A fitted model's guesses for known or invented materials (not calculations):

With ML-r2SCAN, we obtain for Hf2CuGa5 (space group P4/mmm) an interband ε2 (1.25 eV) of 18.8.
Calculations on CuAuAsBi (space group I-4m2) with ML-r2SCAN yield an interband ε2 (1.25 eV) of 29.9.
With ML-r2SCAN, we obtain for La5Ni2Te (space group I4/mcm) an interband ε2 (1.25 eV) of 30.8.
With ML-r2SCAN, we obtain for Zr4GaSi (space group Pm-3m) an interband ε2 (1.25 eV) of 29.0.
Calculations on Zr2Rh5GaB2 (space group P4/mbm) with ML-r2SCAN yield an interband ε2 (1.25 eV) of 21.5.
With ML-r2SCAN, we obtain for SrAg4F12 (space group Im-3m) an interband ε2 (1.25 eV) of 3.23.
Calculations on Ba3Pd4Sb4 (space group Pmmm) with ML-r2SCAN+rVV10 yield an interband ε2 (1.25 eV) of 12.1.
Calculations on Pd4KIn (space group C2/m) with ML-r2SCAN yield an interband ε2 (1.25 eV) of 21.4.
With ML-r2SCAN, we obtain for Sc8GaCu8Au5 (space group C2/c) an interband ε2 (1.25 eV) of 24.9.
Calculations on MgLaIn2 (space group P4/mmm) with ML-r2SCAN yield an interband ε2 (1.25 eV) of 37.9.
Calculations on LaZrRu (space group P-62m) with ML-r2SCAN yield an interband ε2 (1.25 eV) of 31.0.
Calculations on Mn4NbIr3 (space group I4/mmm) with ML-r2SCAN yield an interband ε2 (1.25 eV) of 36.0.
Calculations on Rh2Ge3 (space group C2/m) with ML-r2SCAN yield an interband ε2 (1.25 eV) of 20.7.
Calculations on YPd4Ge2Al (space group R-3m) with ML-r2SCAN yield an interband ε2 (1.25 eV) of 22.8.
With ML-r2SCAN, we obtain for Ga2CuPd4Al3 (space group P-4m2) an interband ε2 (1.25 eV) of 16.3.
With ML-r2SCAN, we obtain for Y2Ir3ZnSi4 (space group P-4m2) an interband ε2 (1.25 eV) of 28.6.